## C7H8N2O3 in Pnma
ML-r²SCAN, quasi-harmonic to first order results
r2SCAN-calculated average linear thermal expansivity at T = 300 K: 23.6 ppm/°C